Formula & Symmetry & Case & Method & Remark & Result \\
\hline
Au(001) on LiGaO2(100) (β-NaFeO2 structure) & - & - & ML-r2SCAN+rVV10 with HSE06 band edges & - & Φ_Bn 2.34 eV \\
CoFe2 & P-3m1 & - & ML-DFT-r2SCAN & - & plasma frequency ω_p 6.80 eV \\
hexagonal La3Ni2RhSn3 & P-62m & (11-20) surface plane & ML-RPBE & - & E_ads(Cl) from RPBE -2.29 eV \\
Zr0.75Al0.16Hf0.09O1.92 glass & - & - & ML-r2SCAN+rVV10 & a learned potential made the glass & formation energy E_f -3.61 eV atom⁻¹ \\
BiScO3/BaZrO3 on BaZrO3(001) & - & - & an ML model of a dielectric-dependent hybrid with spin–orbit coupling & this method failed a lab check & CBO (BaZrO3 relative to BiScO3) 1.12 eV \\
Ca (111) on a Ta-terminated TaB2 (0001) substrate & - & - & ML-r2SCAN+rVV10 & this method failed a lab check & interface separation energy 2.39 J/m² \\
CuPd (110) on a WO2 (111) substrate & - & - & ML-r2SCAN+rVV10 & this method failed a lab check & interface separation energy 1.89 J/m² \\
monolayer PtSe2 on TaC(100) & - & - & ML-r2SCAN+rVV10 with HSE06 band edges & this method failed a lab check & Φ_Bn 0.58 eV \\